# Surrogate-model predictions (not calculations)

Q: What does ML-r²SCAN give for DyBi2O4I [P4/mmm] (at 300 K)?
A: The isotope-pure lattice thermal conductivity (LTC) is 5.7 W/mK.